| crystal | space group | case | functional | remark | result |
|---|---|---|---|---|---|
| Pd33As4 | Amm2 | - | ML-r²SCAN+rVV10 | - | E_f -0.15 eV/atom |
| C2/m Al2O3(100) on I4/mmm HfH2(112) | - | - | ML-r²SCAN+rVV10 | this method failed a lab check | work of separation W_sep 1.30 J m⁻² |
| Mn2ZnIn3 | C2/c | - | ML-DFT-r2SCAN | - | B_0 61 GPa |
| ordered Cd0.25Mg0.75O | Pmn21 | temperature: 300 K | ML-DFT-r2SCAN | - | isotopically pure lattice thermal conductivity 21.3 W/(m K) |
| La2GeSe5 | Pbam | - | ML-DFT-r2SCAN | - | plasma energy ħω_p 0.83 eV |
| Tl (0001) deposited on ZnF2 (100) (rutile type) | - | - | ML-r²SCAN+rVV10 with HSE06 band edges | - | n-type barrier height 0.25 eV |
| CrY–amorphous SiO2 interface | - | - | ML-DFT-r2SCAN | a learned potential made the glass; this method failed a lab check | eWF 3.19 eV |
| β-Al1.25In0.25Ga0.5O3/β-Al1.5In0.25Ga0.25O3 heterostructure, pseudomorphic on β-Al0.75Ga1.25O3(010) | - | - | an ML model of a dielectric-dependent hybrid with spin–orbit coupling | this method failed a lab check | valence band discontinuity ΔE_v (positive if higher in the first layer) 0.06 eV |
| TmAlSi | P-6m2 | - | ML-DFT-r2SCAN | - | average linear thermal expansion coefficient at 300 K 10.9 ppm/K |
| amorphous Si42Ba29Co29 oxide | - | - | ML-r²SCAN+rVV10 | a learned potential made the glass | E 54 GPa |
| melt-quenched amorphous Si–La–Al–O–N (15.9 at.% Si, 12.9 at.% La, 9.1 at.% Al, 57.2 at.% O and 5 at.% N) | - | - | an ML model of a learned potential | - | density 4.07 g/cc |
| Hf2N2S (0001) [P-3m1] on KAgO (101) [I4/mmm] | - | - | ML-r²SCAN+rVV10 with HSE06 band edges | - | valence band discontinuity ΔE_v (positive if higher in the film) 0.95 eV |
| InAs0.5625P0.4375/In0.0625Ga0.9375Sb on InAs(001) | - | - | ML-HSE06 with spin–orbit coupling | this method failed a lab check | valence band discontinuity ΔE_v (positive if higher in the first layer) -0.74 eV |
| single-layer Sb2Te3/TiTe2 | - | - | ML-r²SCAN+rVV10 with HSE06 band edges | this method failed a lab check | n-type barrier height 0.39 eV |
| CaMoO4 | I41/amd | - | ML-DFT-r2SCAN | without LO-TO splitting | ω_max(Γ) 951 cm^-1 |
| Cs3BiV2O8 (0001) surface | P-3m1 | - | ML-DFT-r2SCAN | - | ionization energy 5.17 eV |
| body-centered cubic Ta | - | dilute Cu dopant | ML-DFT-r2SCAN | - | impurity solution energy relative to its pure element 0.69 eV |
| C12H16Tc2O6S2 | P21/c | - | ML-r²SCAN+rVV10 | - | predicted electronic band gap 2.21 eV |
| DyCuS2 | Pnma | - | ML-DFT-r2SCAN | - | B_0 77 GPa |
| PrNbO4 (22-1) [C2/c] on Ge2As2Te5 (0001) [P-3m1] | - | - | ML-r²SCAN+rVV10 with HSE06 band edges | 4f levels left out | valence band discontinuity ΔE_v (positive if higher in the film) -2.94 eV |
| K8Hg6SiSe12F6 | R-3m | - | ML-DFT-HSE06 | - | predicted electronic band gap 2.10 eV |
| Sr3Pr4O9 | P-3m1 | - | ML-DFT-r2SCAN | - | hole effective mass 2.66 m0 |
| Li2AgBiI6 | R3 | - | ML-DFT-r2SCAN | - | electron effective mass m* 0.84 m0 |
| Cs5Pu3P3RuO21 | P-1 | - | ML-DFT-HSE06 | - | predicted electronic band gap 2.19 eV |